| Crystal | Theory | Remark | Energy of formation ΔE$_{f}$ [eV atom⁻¹] |
|---|---|---|---|
| amorphous Sb67Hf27Ga6 oxide | ML-r2SCAN+rVV10 | a learned potential made the glass | -2.06 |
| a-Ga$_{0.14}$Sb$_{0.38}$S$_{0.48}$ | ML-r2SCAN+rVV10 | a learned potential made the glass | -0.31 |
| 59SiO₂·20.5Ta₂O₅·20.5TiO₂ glass | ML-r2SCAN+rVV10 | a learned potential made the glass | -3.02 |
| a-C-B-H (40 at.% B and 18 at.% H, balance C, mass density 2.004 g cm⁻³) | ML-r2SCAN+rVV10 | a learned potential made the glass | 0.27 |
| a-Hf$_{0.52}$Ta$_{0.32}$Si$_{0.16}$O$_{2.16}$ | ML-r2SCAN+rVV10 | a learned potential made the glass | -3.35 |
| a-Si–B–C (62 at.% Si, 30 at.% B and 8 at.% C, mass density 2.796 g cm⁻³) | ML-r2SCAN+rVV10 | a learned potential made the glass | 0.32 |
| a-Hf$_{0.43}$La$_{0.42}$Ca$_{0.15}$O$_{1.64}$ | ML-r2SCAN+rVV10 | a learned potential made the glass | -3.69 |
| a-Ge$_{0.16}$As$_{0.29}$Sb$_{0.18}$Se$_{0.37}$ | ML-r2SCAN+rVV10 | a learned potential made the glass | -0.04 |
| a-Ta$_{0.12}$Si$_{0.47}$P$_{0.41}$ | ML-r2SCAN | a learned potential made the glass | -0.02 |
| amorphous Si94Fe6 oxide | ML-r2SCAN+rVV10 | a learned potential made the glass | -2.94 |
| amorphous Zn33Sn29Ge22W16 oxide | ML-r2SCAN+rVV10 | a learned potential made the glass | -1.81 |
| a-Ge$_{0.1}$Sb$_{0.11}$Te$_{0.51}$Se$_{0.28}$ | ML-r2SCAN+rVV10 | a learned potential made the glass | -0.02 |
| a-Zn–S (25 at.% Zn and 75 at.% S) | ML-r2SCAN+rVV10 | a learned potential made the glass | -0.28 |
| a-Zn$_{0.52}$Ta$_{0.05}$W$_{0.05}$N$_{0.38}$ | ML-r2SCAN | a learned potential made the glass | -0.15 |
| Fe$_{0.47}$Co$_{0.3}$Ni$_{0.08}$P$_{0.15}$ metallic glass | ML-r2SCAN | a learned potential made the glass | -0.08 |
| amorphous Ca46B35Al19 oxide | ML-r2SCAN+rVV10 | a learned potential made the glass | -3.09 |
| a-ScSrO$_{x}$N$_{y}$ (Sc:Sr = 97:3, O:N = 63:37) | ML-r2SCAN+rVV10 | a learned potential made the glass | -2.97 |
| a-Zr$_{0.15}$Ag$_{0.12}$Se$_{0.73}$ | ML-r2SCAN+rVV10 | a learned potential made the glass | -0.40 |
| amorphous Ni84Hf16 oxide | ML-r2SCAN+rVV10 | a learned potential made the glass | -1.98 |
| a-SiScBO$_{x}$N$_{y}$ (Si:Sc:B = 47:35:18, O:N = 90:10) | ML-r2SCAN+rVV10 | a learned potential made the glass | -2.96 |
| a-Si$_{0.38}$Te$_{0.35}$Se$_{0.27}$ | ML-r2SCAN+rVV10 | a learned potential made the glass | -0.14 |
| a-ZrLaHfO$_{x}$N$_{y}$ (Zr:La:Hf = 44:33:23, O:N = 48:52) | ML-r2SCAN+rVV10 | a learned potential made the glass | -2.61 |
| a-K$_{0.73}$Y$_{0.21}$La$_{0.06}$O$_{0.77}$ | ML-r2SCAN+rVV10 | a learned potential made the glass | -2.32 |
| amorphous In61Te27Si12 oxide | ML-r2SCAN+rVV10 | a learned potential made the glass | -1.83 |
| a-Ti$_{0.65}$Zr$_{0.18}$Al$_{0.1}$Si$_{0.07}$O$_{1.95}$ | ML-r2SCAN+rVV10 | a learned potential made the glass | -3.33 |
| a-WSiAlO$_{x}$N$_{y}$ (W:Si:Al = 68:23:9, O:N = 23:77) | ML-r2SCAN+rVV10 | a learned potential made the glass | -1.11 |
| a-Si$_{0.66}$Zr$_{0.19}$La$_{0.15}$O$_{1.925}$ | ML-r2SCAN+rVV10 | a learned potential made the glass | -3.21 |
| amorphous Hf31Te52S17 | ML-r2SCAN+rVV10 | a learned potential made the glass | -0.82 |
| amorphous Ag33In67 | ML-r2SCAN+rVV10 | a learned potential made the glass | -0.02 |
| amorphous Sb36As11Se53 | ML-r2SCAN+rVV10 | a learned potential made the glass | -0.13 |
| amorphous C83B17 at 3.100 g/cm³ | ML-r2SCAN+rVV10 | a learned potential made the glass | 0.57 |
| a-Zn$_{0.57}$Ga$_{0.36}$Ti$_{0.07}$O$_{1.25}$ | ML-r2SCAN+rVV10 | a learned potential made the glass | -1.88 |